# Approximate values from a learned model for materials that may not exist (not calculations)

Compound  Space group  System  Theory  Remark  Result
Sn₂O(CN₂)  Pccn, no. 56  point defect Mn_Sn  ML-r2SCAN with HSE06 band edges  further charges may be stable  (+1/0) defect level above the top of the valence band 0.21 eV
KY₂TlGe₂O₆  C2, no. 5  Ge–Y exchange defect, charge: 0  ML-r2SCAN+rVV10  -  energy cost of swapping two nearby atoms 2.69 eV
amorphous Nb-Ga-Ti-O (cation ratio Nb:Ga:Ti = 77:13:10)  -  -  ML-r2SCAN+rVV10  a learned potential made the glass  formation energy relative to the pure elements -2.80 eV atom⁻¹
amorphous S-Ge-Sb-Se (16 at.% Ge, 15 at.% Sb and 9 at.% Se, balance S)  -  -  ML-r2SCAN  a learned potential made the glass  static relative permittivity 10.0
Mn(NO₃)₂  Pa3̄, no. 205  (111) surface plane  ML-r2SCAN  -  surface energy per unit area 0.23 J m⁻²
Zn₆YSn  Amm2, no. 38  -  ML-r2SCAN  -  compression modulus 77 GPa
Ca2Pd5Sn  I4mm  (001) surface  ML-r2SCAN  -  WF 3.64 eV
Lu₂Au₂Hg  Cmmm, no. 65  (010) surface plane  ML-RPBE  -  H adsorption energy (RPBE) -0.29 eV
ordered MgBr₀.₅I₁.₅  R3̄m, no. 166  point defect Brᵢ  ML-r2SCAN+rVV10 with HSE06 band edges  further charges may be stable  (0/-1) defect level above the top of the valence band 1.85 eV
Be4BO4N  R3m  -  ML-r2SCAN  -  compression modulus 256 GPa
CaSb₂O₆  P3̄1m, no. 162  (101̄1) surface plane  ML-r2SCAN+rVV10  -  ionization energy 7.22 eV
MnRuAs₆  C2/m, no. 12  -  ML-r2SCAN  -  unscreened plasma frequency 1.18 eV
Sc₃CoC₄ in contact with InAlAs₂(001)  -  -  ML-r2SCAN  -  interface energy per unit area -0.17 J m⁻²
YZrO₂N  Pmn2₁, no. 31  (010) surface plane  an ML model of the study of adsorption in HSE06+D4 (starting from r2SCAN's structures)  -  adsorption energy E_ads of CO calculated using HSE06 with the D4 dispersion correction -0.73 eV
SbTa on amorphous ZrO2 with 7 O/nm² between them  -  -  ML-r2SCAN  a learned potential made the glass  unrelaxed work of separation 2.25 J m⁻²
Hf₃Rh₅ in contact with gallium nitride (0001̄)  -  -  ML-r2SCAN with HSE06 band edges  this method failed a lab check  n-type Schottky barrier height 1.06 eV
Si₁₋ₓGeₓ (x = 0.90625)/gallium arsenide heterostructure (substrate: GaAs(001))  -  -  ML-HSE06 + SOC  this method failed a lab check  conduction band lineup (GaAs measured from Si₀.₀₉₃₇₅Ge₀.₉₀₆₂₅) -0.01 eV
iron(110)/bismuth oxide (1̄01) (bismite structure) stack  -  -  ML-r2SCAN+rVV10  this method failed a lab check  interface separation energy 1.54 J m⁻²
Rb₂In₂Sb₂I  I4/mmm, no. 139  -  ML-r2SCAN  -  compression modulus 18.0 GPa
Ta₂Ni(211)/indium niobate (010) interface  -  -  ML-r2SCAN+rVV10  this method failed a lab check  work of separation per unit area 2.93 J m⁻²
Na₂TiSb₂S₆  C2/m, no. 12  neutral point defect v_Sb, Sb-rich limit  ML-r2SCAN  -  E_f 1.86 eV
Fm-3m Cu(111) on C2/m ZnV2O6(001)  -  -  ML-r2SCAN+rVV10 with HSE06 band edges  this method failed a lab check  n-type Schottky barrier height 0.74 eV
SrCa2P2  P-3m1  Y on Sr's site, in the growth that favours it most  ML-r2SCAN+rVV10 with HSE06 band edges  further charges may be stable  formation energy (EF = Eg/2) 0.23 eV
amorphous hafnium phosphorus aluminum oxide (Hf₀.₄₉P₀.₃₄Al₀.₁₇O₂.₀₈₅)  -  -  ML-r2SCAN with HSE06's shift  a learned potential made the glass; this method failed a lab check  estimated Tauc band gap 6.08 eV